# Values estimated by a neural network for materials that may not exist (not calculations)

| compound | symmetry | functional | mean phonon frequency [cm-1] |
|---|---|---|---|
| AlKO2 | #15 | ML-DFT (r2SCAN) | 379 |
| SbGeO4 | #12 | ML-r2SCAN+U | 389 |